Surrogate-model predictions

{"compound": "wurtzite ZnO", "system": "B interstitial in the -1 charge state", "method": "ML-predicted r2SCAN", "long-range migration barrier [eV]": 1.29}
{"compound": "CoSi2", "space_group": "Fm-3m", "system": "W_Si with a neighbouring V_Si, fluorite-type", "method": "ML-predicted r2SCAN", "diffusion barrier [eV]": 2.35}
{"compound": "TiO2", "space_group": "P42/mnm", "system": "tellurium migration by the vacancy mechanism, rutile, on O's site, paired with a vacancy of O, charge 0", "method": "ML-HSE06", "rate-limiting migration barrier [eV]": 2.61}
{"compound": "ZnS", "space_group": "F-43m", "system": "Si substituting S and migrating via a S vacancy carrying total charge -2, zinc-blende", "method": "ML-estimated HSE06", "migration barrier [eV]": 2.88}
{"compound": "SiO2", "space_group": "P3221", "system": "Cr migration by the interstitial mechanism, α-quartz, charge +1", "method": "surrogate HSE06", "hopping barrier for long-range diffusion [eV]": 0.33}
{"compound": "C", "space_group": "Fd-3m", "system": "vacancy-mediated Li diffusion, diamond-cubic, on C's site, paired with a vacancy of C, charge +1", "method": "ML-estimated r2SCAN", "migration barrier [eV]": 6.59}
{"compound": "GaP", "space_group": "F-43m", "system": "Sr_Ga–V_Ga complex with charge -4, zinc-blende", "method": "surrogate r2SCAN", "energy barrier for diffusion (excluding formation) [eV]": 2.37}
{"compound": "zinc-blende ZnTe", "system": "-2 state of substitutional Ge on the Zn sublattice diffusing with a Zn vacancy", "method": "ML-estimated r2SCAN", "kinetic barrier to long-range diffusion [eV]": 1.54}
{"compound": "ZnSe", "system": "Zr in interstitial configuration in charge state +1, zinc-blende", "method": "ML-predicted r2SCAN", "migration barrier [eV]": 1.28}
{"compound": "BN", "space_group": "P63/mmc", "system": "interstitial Re carrying total charge 0, hexagonal", "method": "ML-r2SCAN", "migration enthalpy [eV]": 0.57}
{"compound": "rock-salt MgO", "system": "Pt on interstitial sites carrying total charge 0", "method": "estimated r2SCAN", "diffusion barrier [eV]": 0.75}
{"compound": "Si", "space_group": "Fd-3m", "system": "vacancy-mediated Ba_Si (V_Si partner) carrying total charge 0, diamond-cubic", "method": "estimated HSE06", "activation energy for migration [eV]": 2.66}
{"compound": "wurtzite BeO", "system": "Sc on Be moving with a neighbouring V_Be in charge state -1", "method": "surrogate HSE06", "long-range migration barrier [eV]": 2.31}
{"compound": "Sc2O3", "system": "Ta_i carrying total charge +2, bixbyite", "method": "ML-estimated HSE06", "migration barrier [eV]": 2.31}
{"compound": "LaAlO3", "space_group": "R-3c", "system": "Nb atom at an interstitial site carrying total charge +3, rhombohedral", "method": "estimated r2SCAN", "migration barrier [eV]": 2.04}
{"compound": "Ge", "system": "Br on the Ge site paired with a Ge vacancy in the +1 charge state, diamond-cubic", "method": "ML-estimated r2SCAN", "energy barrier for diffusion (excluding formation) [eV]": 1.51}
{"compound": "SnO", "system": "Mg atom at an interstitial site in the +2 charge state, tetragonal", "method": "ML-predicted HSE06", "migration barrier [eV]": 0.61}
{"compound": "zinc-blende CdTe", "system": "Mn interstitial in the 0 charge state", "method": "estimated r2SCAN", "long-range migration barrier [eV]": 0.44}
{"compound": "GeO2", "space_group": "P42/mnm", "system": "Nb(Ge) diffusing via V(Ge) carrying total charge -3, rutile", "method": "surrogate r2SCAN", "migration energy [eV]": 3.21}
{"compound": "zinc-blende GaSb", "system": "Ca interstitial in the +2 charge state", "method": "estimated r2SCAN", "rate-limiting migration barrier [eV]": 1.28}
{"compound": "W", "system": "Hf(W) diffusing via V(W), bcc", "method": "ML-predicted r2SCAN", "long-range migration barrier [eV]": 1.98}
{"compound": "CaF2", "space_group": "Fm-3m", "system": "Sn in interstitial configuration [+2], fluorite-type", "method": "ML-r2SCAN", "migration barrier [eV]": 1.86}
{"compound": "SiC", "system": "Zn_Si + V_Si complex in the +1 charge state, 3C", "method": "ML-estimated r2SCAN", "diffusion barrier [eV]": 4.68}
{"compound": "bulk 2H-WSe2", "system": "Ti atom at an interstitial site in charge state +2", "method": "surrogate r2SCAN", "kinetic barrier to long-range diffusion [eV]": 1.5}